Estimated by a model fitted to DFT

monoclinic HfO2, N on O's site next to Sc on Hf's site / ML-HSE06 / binding energy (positive if they attract) (N_O(+2) + Sc_Hf(-1) → N_O–Sc_Hf(+1)): 0.81 eV